1. LiScS2 (P3m1): ML-GW (G0W0 from r2SCAN) predicted band-gap energy 3.60 eV
2. I5 Pb1 Tl3 (C2/c, #15): ML-HSE06 hybrid DFT predicted band-gap energy 2.88 eV
3. ZnGeO2 (P21): ML-HSE06 hybrid DFT predicted band-gap energy 3.01 eV
4. CaCu2Sb2O4Se2 (I4/mmm): ML-HSE06 hybrid DFT predicted band-gap energy 0.00 eV
5. Ba6 Lu2 O18 W3 (R-3m, #166): ML-HSE06 hybrid DFT predicted band-gap energy 4.13 eV
6. Al1 As1 Ga1 P1 (R3m, #160): ML-GW (G0W0 from r2SCAN) predicted band-gap energy 2.27 eV
7. O10 Sc1 U3 (P-1, #2): ML-HSE06 hybrid DFT predicted band-gap energy 2.96 eV
8. Ba1 Se5 Si2 (I-42d, #122): ML-HSE06 hybrid DFT predicted band-gap energy 3.12 eV
9. Ni4 P3 Ru2 Si9 (P-1, #2): ML-HSE06 hybrid DFT predicted band-gap energy 0.00 eV
10. La3 N11 Si6 (P4bm, #100): ML-HSE06 hybrid DFT predicted band-gap energy 4.32 eV
11. PbGe2Te3 (Cmc21): ML-HSE06 hybrid DFT predicted band-gap energy 0.93 eV
12. Cr1 F6 Y1 (C2, #5): ML-HSE06 hybrid DFT predicted band-gap energy 5.73 eV
13. Ca3 H12 Rh2 (P-3m1, #164): ML-HSE06 hybrid DFT predicted band-gap energy 3.74 eV
14. Fe1 Ga5 Te4 (I4/m, #87): ML-HSE06 hybrid DFT predicted band-gap energy 0.00 eV
15. Hf3Se (Cmcm): ML-HSE06 hybrid DFT predicted band-gap energy 0.00 eV
16. Pt2 Te3 (R-3m, #166): ML-HSE06 hybrid DFT predicted band-gap energy 0.00 eV
17. Co1 Mg1 N1 O1 (Pmc2₁, #26): ML-GW (G0W0 from r2SCAN) predicted band-gap energy 1.10 eV
18. Cs2ThBr6 (Fm-3m): ML-HSE06 hybrid DFT predicted band-gap energy 5.28 eV
19. Ca2 Mo1 O8 Te1 (I-4, #82): ML-DD-RSH-CAM with spin-orbit coupling predicted band-gap energy 6.03 eV
20. As2 Bi1 La3 (I4/mmm, #139): ML-HSE06 hybrid DFT predicted band-gap energy 0.00 eV
21. Ga2 O5 Zn2 (Cm, #8): ML-HSE06 hybrid DFT predicted band-gap energy 3.00 eV
22. O8 Pt1 Sr4 Ti1 (Cmmm, #65): ML-HSE06 hybrid DFT predicted band-gap energy 3.26 eV
23. Ge1 Te3 Y4 (Cmmm, #65): ML-HSE06 hybrid DFT predicted band-gap energy 0.00 eV
24. Co2H3RbSr10O3 (I41/amd): ML-HSE06 hybrid DFT predicted band-gap energy 0.25 eV